Estimates, from a fitted model

For each compound: ML-estimated band gap [eV]; ML-estimated total thermal conductivity [W/(m K)]; ML-estimated atomic volume [Å³]; ML-estimated bulk modulus [GPa]; ML-estimated enthalpy of formation from the elements [eV per atom]
ZnRb2Ge3S8: 3.2 1.03 25.9 23 -0.86
Ba0.04Sr0.96Se2O5: 4.3 1.51 16.00 34 -1.67
Ce2La3Te4Se5S: 0.67 1.21 27.6 61 -1.79
Ag0.05Cu7.95SiSe6: 1.4 0.81 18.00 76 -0.27
Sr2Si3S1.6O6.4: 5.0 2.12 15.47 73 -2.99
CsGdSe2: 3.1 1.41 32.8 37 -1.98
Ce4O7: 3.3 9.6 14.19 180 -3.84
Cs2SiB2I8O26: 4.0 0.94 15.84 28 -0.94
In0.85Ce0.15Ga7O12: 4.7 6.3 10.99 180 -2.23
MnBaH9: 2.6 2.24 9.97 27 -0.18
Ba6Tb2Zr4O17 (space group P63/mmc): 4.8 2.32 15.83 140 -3.62
Mg7Mn2As4H8O23: 4.2 2.90 10.23 80 -2.02
Cs3In0.02Bi0.98Cl6: 3.5 0.342 37.3 13 -1.80
CsScS2O6: 5.5 1.80 16.54 31 -2.23
AsSiPd: 0.8 8.4 16.90 110 -0.38
Zn3Mg6Ba6As10: 1.1 1.86 26.5 45 -1.00
Se0.9S0.1: 2.0 1.08 27.1 15 0.01
LaLuSe3: 1.5 1.15 26.4 66 -2.15
BiErP2O8: 4.4 2.09 13.01 90 -2.65
Dy2RbAsS7: 2.4 0.91 24.8 33 -1.35
TiCuRbTe3: 0.15 0.63 28.8 29 -0.79
Li2Sn2GeSe6: 1.6 1.16 25.1 27 -0.68
In2Se0.2S2.8: 2.1 1.63 23.3 57 -0.73
Cs2ZnTe4Ge: 1.3 0.64 38.4 15 -0.74
InNaGe2Se6: 2.2 0.84 26.8 26 -0.60
Hg3Rb2S4: 2.6 0.54 27.5 26 -0.69
Bi0.46Sb1.54Se2.3S0.7: 1.0 0.62 26.5 33 -0.27
Mg2SiS4: 4.3 2.45 19.82 60 -1.37
Y4GaBiS9 (space group Aea2): 2.0 0.92 22.2 67 -1.76
Cs3Fe2Br8.3Cl0.7: 1.8 0.70 32.6 15 -1.40
Li1.1Cu0.9ZnSnS4: 1.9 2.81 20.5 56 -0.84
Mg3OSe2 (space group Immm): 4.2 3.93 16.94 80 -1.98